Properties predicted by machine learning for materials that may not exist (not first-principles results):

triclinic C<sub>12</sub>H<sub>8</sub>Br<sub>2</sub>N<sub>4</sub>Zn (No. 2) by ML-r2SCAN+rVV10 -> hole eff. mass 4.7 mₑ
monoclinic CaSrScO<sub>4</sub> (No. 15) by ML-DFT (r2SCAN) -> hole eff. mass 2.68 mₑ
triclinic Ge<sub>15</sub>H<sub>16</sub>N<sub>2</sub>S<sub>4</sub> (No. 2) by ML-r2SCAN+rVV10 -> hole eff. mass 2.17 mₑ
tetragonal LiNdCl<sub>4</sub> (No. 88) by ML-r2SCAN+rVV10 -> hole eff. mass 2.99 mₑ
PtFe2O4 (Fd-3m) by ML-r2SCAN+U -> hole eff. mass 2.18 mₑ
orthorhombic ordered K<sub>1.5</sub>Rb<sub>0.5</sub>Pb<sub>2</sub>S<sub>3</sub> (No. 69) by ML-r2SCAN+rVV10 -> hole eff. mass 0.57 mₑ
tetragonal BaAg<sub>2</sub>O<sub>4</sub> (No. 88) by ML-DFT (r2SCAN) -> hole eff. mass 6.8 mₑ
triclinic Sc<sub>2</sub>SnSe<sub>3</sub>·7H<sub>2</sub>O (No. 2) by ML-r2SCAN+rVV10 -> hole eff. mass 4.9 mₑ